These notes report only estimates from a machine-learned model of what the named methods would give, not calculations or measurements. Some random noise has been added.

The estimated r2SCAN number for the segregation energy of the Ti (hcp)/SiGe(001) heterointerface hosting the Zn_i defect (remark: an idealized interface) is -2.5 eV.
Using estimated r2SCAN+rVV10, we find that the relaxed work of separation (cost per unit area of detaching the film, with the impurity on the more favourable face) for Pb(111) in contact with NaCl(110) (rock salt structure) across an interface containing N at an areal density of 6.4 nm^-2 (remark: this method failed a lab check: a work of adhesion's change between two substrates) is about 0.3 J/m2.
Checked the estimated HSE06 pair binding energy for the B_i defect in the first coordination shell of an extra Mn atom between lattice sites in SiGe (F-43m) (remark: all defects neutral) and got 2.1 eV.
We report the estimated HSE06 complex binding energy (sum of the two neutral formation energies minus that of the neutral pair) for C at a site normally held by Mo as a nearest neighbour of the Sc adatom in monolayer MoTe2 as 4.1 eV.
The estimated r2SCAN prediction for the film-substrate work of separation (including relaxation, with the impurity remaining on the surface where it is more stable) of Cu3Au(111) on IrO2(110) (rutile structure) with Mn at a dose of 5.0e14 cm^-2 between them (remark: not checked against measurements) is about 1.5 J/m².
Method: estimated HSE06; property: pairing energy (isolated neutral defects minus neutral pair, positive if bound); structure: a single Cu interstitial as a nearest neighbour of an interstitial Cl atom in wurtzite BeO; value: 4.42 eV.
In the case of the In(101)/MoSi-ended A15-type Mo3Si(001) junction incorporating 5.9 Cl atoms per square nanometre (remark: this method has passed no lab check, and failed one on pairs that react), the interfacial work of separation from estimated r2SCAN+rVV10 is about 0.74 J/m².
We consider Zn at a site normally held by Si sitting between the Pd film and the Si(111) surface (remark: an idealized interface), for which the estimated r2SCAN interface segregation energy (referenced to the dopant inside the semiconductor, negative if the best interface site attracts it) is -1.6 eV.
The estimated r2SCAN number for the work of separation (relaxed separated slabs minus the joined interface, per unit area, with the impurity on its preferred side) of a layer of In(101) on a substrate of tungsten carbide-type TaN(10-10) with a sheet density of 1.1e15 N atoms per cm² sandwiched between them (remark: not checked against measurements) is 0.4 J/m2.
Q: What is the estimated r2SCAN relaxed interfacial work of separation for Pd2Si(10-11) (Fe2P structure) covered first with 11.7 C atoms per square nanometre and then with Cu(111) (remark: not checked against measurements)? A: 1.0 J/m2.
Checked the estimated r2SCAN film-substrate work of separation (including relaxation, with the impurity remaining on the surface where it is more stable) for Al(001) on LiF(001) (rock salt structure) with C impurities at 1.3e15 cm⁻² trapped beneath the film (remark: not checked against measurements) and got 0.3 J/m².
